Approximate values from a learned model (not first-principles results)

| Formula | Theory | Remark | Estimated Tauc band gap [eV] |
|---|---|---|---|
| amorphous Sc52Ba48 oxide | ML-r²SCAN with HSE06's shift | a learned potential made the glass; this method failed a lab check | 4.71 |
| a-Zr0.5Ta0.26Zn0.16Al0.08O1.93 | ML-r²SCAN with HSE06's shift | a learned potential made the glass; this method failed a lab check | 4.92 |
| a-Ti0.81Al0.19O1.905 | ML-r²SCAN with HSE06's shift | a learned potential made the glass; this method failed a lab check | 4.05 |
| a-Bi0.59Ta0.41O1.91 | ML-r²SCAN with HSE06's shift | a learned potential made the glass; this method failed a lab check | 3.82 |
| a-Al0.54Y0.33Zn0.13OxNy (N/(N+O) = 0.5) | ML-r²SCAN with HSE06's shift | a learned potential made the glass; this method failed a lab check | 3.66 |
| a-Se93Zr7 | ML-r²SCAN with HSE06's shift | a learned potential made the glass; this method failed a lab check | 1.41 |
| amorphous Hf32Ag31Sn23Al14 oxide | ML-r²SCAN with HSE06's shift | a learned potential made the glass; this method failed a lab check | 3.24 |
| a-Sb11Si20Te69 | ML-r²SCAN with HSE06's shift | a learned potential made the glass; this method failed a lab check | 0.96 |